ML estimates for materials that may not exist

formula	space group	theory	plasma energy ħω_p [eV]
SrPd₃Sn₂	C2/m	ML-r²SCAN	3.43
Ag₂CuGeSe₄	I-4	ML-r²SCAN	2.39
ZrTiCo12Ge3Sb7	I4/mmm	ML-r²SCAN	2.95
V₆PtRh₅	P2/m	ML-r²SCAN	3.53
Hf₄Nb₂Cr₉In₉Rh₁₆	P-62m	ML-r²SCAN	1.96
MgHf2Fe	Cmcm	ML-r²SCAN	2.40
PdGa₃Sn	P-42m	ML-r²SCAN	6.31
ZrPd9Bi2	P4/mmm	ML-r²SCAN	3.13
NbCrB₄	C2/m	ML-r²SCAN	3.43
TaGaNi₄Rh₅	R-3m	ML-r²SCAN	3.22
La₄Ag₃Sn₈Pd₂Au₃	P1	ML-r²SCAN	3.41
MoRe₆Os₃	Amm2	ML-r²SCAN	5.39